Estimates, from a fitted model

For each compound: ML-estimated thermal conductivity κ [W/mK]; ML-estimated formation enthalpy [eV/atom]; ML-estimated rigidity [GPa]
Sm₄InSbO₉, 1.18 -3.07 53
SrH6MoO3N2, 1.80 -1.14 17.0
ErCuP₂, 23.3 -0.94 52
Hf₃Al₀.₃Si₁.₇, 15.6 -0.78 93
BaSnS₃, 1.02 -1.36 27.6
ScSiTe3, 1.81 -0.80 17.0
HfSbOs, 10.0 -0.54 71
ZnH₈C₂N₄Cl₂O₂, 1.05 -0.63 8.4
PrH2ClO2, 1.64 -2.34 30.5
Mg₀.₉Zn₀.₁Te (F-43m), 3.89 -1.03 13.1
Cd₀.₉₇Mg₀.₀₃Te, 3.18 -0.52 13.8
CeRh4Sb12, 2.63 -0.47 52
HfRhP, 6.9 -1.30 105
Mg₃SnO, 2.84 -1.28 51
NNaOSe₂, 1.40 -0.42 9.2
Sm₂Hf₂O₇, 1.96 -3.84 94
K₃InS₃, 1.24 -1.29 9.7
MgSiN2Yb0.02As0.018Sb0.012, 14.6 -1.36 102
GaAs₀.₆₅Bi₀.₃₅ (F-43m), 6.8 -0.26 35.4
Mg0.97Zn0.03Cl2, 3.68 -2.20 13.6
NaLu(WO₄)₂, 2.85 -2.66 41.1
SrFMnAsS₃, 1.09 -1.55 20.2
RbBaF₃, 1.89 -3.64 17.4
Sm₂S₆O₂₁, 1.55 -1.98 19.7